Surrogate-model predictions for known or invented materials (not simulated directly):

monoclinic GaRb3Se3 [C2/m] by ML-r2SCAN meta-GGA → valence-band density-of-states effective mass 5 m0
monoclinic lanthanum fluoride molybdate (LaMoO4F) [P21] by ML-r2SCAN meta-GGA → valence-band density-of-states effective mass 8 m0
cubic HfInAg3Te4 [P-43m] by ML-r2SCAN+rVV10 → valence-band density-of-states effective mass 2.4 m0
monoclinic AcLa2Rb3Te6 [C2/m] by ML-r2SCAN+rVV10 → valence-band density-of-states effective mass 1.6 m0
orthorhombic NbCa2N3 [Cmc21] by ML-r2SCAN meta-GGA → valence-band density-of-states effective mass 6 m0
monoclinic Y2Si4CN6 [P21/c] by ML-r2SCAN meta-GGA → valence-band density-of-states effective mass 3.7 m0
orthorhombic Ir2TaYSb2 [Pmn21] by ML-r2SCAN meta-GGA → valence-band density-of-states effective mass 1.3 m0
SrH(OH) [P21/m] by ML-r2SCAN meta-GGA → valence-band density-of-states effective mass 2.5 m0
tetragonal Nb2Fe4BaO12 [P4/m] by ML-r2SCAN+U → valence-band density-of-states effective mass 6 m0
Cs3KCo6S8 [Fmmm] by ML-r2SCAN+rVV10 → valence-band density-of-states effective mass 7 m0
tetragonal BaLi2SiSe4 [I-42m] by ML-r2SCAN meta-GGA → valence-band density-of-states effective mass 0.9 m0
rhombohedral BeRb2GeCl6 [R3m] by ML-r2SCAN+rVV10 → valence-band density-of-states effective mass 6 m0
monoclinic C11H14ClAs3O [P21] by ML-r2SCAN+rVV10 → valence-band density-of-states effective mass 8 m0
Tl2PbZrS4 [C2/c] by ML-r2SCAN+rVV10 → valence-band density-of-states effective mass 0.4 m0
orthorhombic ScYb2TeHO8 [Cmmm] by ML-r2SCAN meta-GGA → valence-band density-of-states effective mass 10 m0
RbMgHF2 [P4/mmm] by ML-r2SCAN meta-GGA → valence-band density-of-states effective mass 2.6 m0
GaCS3 [P-31m] by ML-r2SCAN+rVV10 → valence-band density-of-states effective mass 5 m0
Sr2La3NbV2N10 [Pmn21] by ML-r2SCAN meta-GGA → valence-band density-of-states effective mass 3.6 m0
Rb2MnNp2S6 [C2/m] by ML-r2SCAN+rVV10 → valence-band density-of-states effective mass 8 m0
tetragonal Al2Ir4SrGe4 [I-42m] by ML-r2SCAN meta-GGA → valence-band density-of-states effective mass 0.7 m0
triclinic SnAu2BaSeS3 [P1] by ML-r2SCAN+rVV10 → valence-band density-of-states effective mass 0.6 m0
monoclinic Sb4Te3S3 [P21/m] by ML-r2SCAN+rVV10 → valence-band density-of-states effective mass 1.2 m0
monoclinic GaCd2AgTe2S2 [Cm] by ML-r2SCAN+rVV10 → valence-band density-of-states effective mass 1.1 m0
monoclinic silver tellurite (Ag2TeO3) [C2/m] by ML-r2SCAN+rVV10 → valence-band density-of-states effective mass 5 m0
trigonal CrGa2Ac3O9 [P-3m1] by ML-r2SCAN+U → valence-band density-of-states effective mass 7 m0
Rb2HgNiBr6 [I4/mmm] by ML-r2SCAN+rVV10 → valence-band density-of-states effective mass 2.1 m0
rhombohedral CsBiSe2O8 [R-3] by ML-r2SCAN meta-GGA → valence-band density-of-states effective mass 12 m0
monoclinic CoZnCa3O6 [C2/c] by ML-r2SCAN+U → valence-band density-of-states effective mass 4 m0
monoclinic Sr2TeO5 [C2] by ML-r2SCAN meta-GGA → valence-band density-of-states effective mass 7 m0
rhombohedral HgNiTiP3O12 [R3] by ML-r2SCAN+U → valence-band density-of-states effective mass 5 m0
triclinic C7Br4Li2N6 [P-1] by ML-r2SCAN+rVV10 → valence-band density-of-states effective mass 9 m0
USnF6 [P2/c] by ML-r2SCAN+rVV10 → valence-band density-of-states effective mass 10 m0